Properties predicted by machine learning:

We ran an ML model of a dielectric-dependent hybrid + SOC on Sr0.5Ca0.5Zr0.5Ti0.5O3/LaScO3 on SrZrO3(001) (remark: this method failed a lab check) and found that its electron barrier from the first layer into the second is 1.79 eV. We ran an ML model of a dielectric-dependent hybrid + SOC on the Bi0.5La0.5ScO3/BaGe0.75Ti0.25O3 heterojunction grown on PbZrO3(001) (remark: this method failed a lab check) and found that its electron barrier from the first layer into the second is -1.89 eV. When β-Al0.25In0.5Ga1.25O3/β-Al1.5In0.5O3 on β-AlGaO3(−201) is calculated with an ML model of a dielectric-dependent hybrid + SOC (remark: this method failed a lab check), the electron barrier from the first layer into the second is 1.06 eV. We ran an ML model of a dielectric-dependent hybrid + SOC on the BaTi0.75Hf0.25O3/SrSnO3 heterojunction grown on NaTa0.5Sb0.5O3(001) (remark: this method failed a lab check) and found that its electron barrier from the first layer into the second is 0.51 eV.